Surrogate-model predictions

{"compound": "α-Al2O3", "system": "Li substituting for Al and a single La atom replacing Al on neighbouring sites", "method": "surrogate HSE06", "binding energy at E_F = the conduction band's bottom [eV]": 0.29}
{"compound": "4H-SiC", "system": "nearest-neighbour pair of an empty Si lattice site and an interstitial K atom", "method": "ML-predicted HSE06", "pair binding energy (v_Si(-1) + K_i(+1) → v_Si–K_i(0)) [eV]": 2}